Surrogate-model predictions

## I4/m Ti5Se4(100) on R3m Sb2TeSe2(0001)
estimated r²SCAN+rVV10 results
remark: this method failed a lab check: work of separation
ideal work of separation: 0.33 J m⁻²

## Pmmn RuB<sub>2</sub>(110)/Pm-3m PrCd(110)
estimated r²SCAN+rVV10 results
ideal work of separation: 3.22 J m⁻²

## P63/mmc Nb2AlC(0001) on P6322 SrTa4O11(11-20)
estimated r²SCAN+rVV10 results
remark: this method failed a lab check: work of separation
ideal work of separation: 2.18 J m⁻²

## R-3m B6P(0001) on P-3m1 Sm2O2S(0001)
estimated r²SCAN+rVV10 results
ideal work of separation: 2.41 J m⁻²

## R-3m B(01-12) on Fm-3m Rb2SnCl6(100)
estimated r²SCAN+rVV10 results
ideal work of separation: 0.52 J m⁻²

## Fd-3m LaRh2(110) on P42/mnm Ti2N(110)
estimated r²SCAN+rVV10 results
ideal work of separation: 4.23 J m⁻²

## Fm-3m Co2FeAl(100) on I4/mmm TiH2(101)
estimated r²SCAN+rVV10 results
ideal work of separation: 3.74 J m⁻²

## Fm-3m LaTe(100)/Pm-3m SrMg(110)
estimated r²SCAN+rVV10 results
ideal work of separation: 0.79 J m⁻²